formula & space group & method & result \\
\hline
monoclinic SnAu$_4$Ag & C2, monoclinic & ML-r2SCAN meta-GGA & largest principal plasma frequency 6.64 eV \\
rhombohedral SrMnC$_2$O$_6$ & R-3, rhombohedral & ML-r2SCAN+U shifted to the HSE06 gap & refractive index in the long-wavelength limit 1.67 \\